I4/mmm Sr2ZnN2(110)/I-42d CuGaS2(110) by ML-r2SCAN+rVV10 with HSE06 band edges => valence-band offset (Sr2ZnN2 minus CuGaS2) -0.5 eV
P-43n Ag3PO4(110)/I41/amd ZrSiO4(100) by ML-r2SCAN+rVV10 with HSE06 band edges => valence-band offset (Ag3PO4 minus ZrSiO4) 1.6 eV